compound	symmetry	method	WF [eV]
(210)-oriented NiCuB surface	Fdd2, No. 43	ML-r2SCAN	5.1